Estimates, from a fitted model

# ML-estimated band gap E_g [electron volts]; ML-estimated energy of formation [eV/at.]
Cd1 Na2 S6 Si2 | 3.26 -1.04
K1 La1 Sn1 | 0.52 -0.59
GeSe0.98S0.02 | 1.18 -0.28
CuS3I | 1.96 -0.13
Ga6 S17 Sb5 Se3 Tl7 | 1.95 -0.55
BaCs2SnS4 | 3.35 -1.48
Zn0.01Ga0.99Sb0.99Se0.01 | 0.71 -0.21
Ba1 Ga2 Ge4 Se9 | 1.87 -0.69